Machine-learning estimates for materials that may not exist.

ML-HSE06+SOC run on Al0.8125Ga0.1875P/GaAs on GaP(110) finished: predicted bandgap of the first layer = 2.19 eV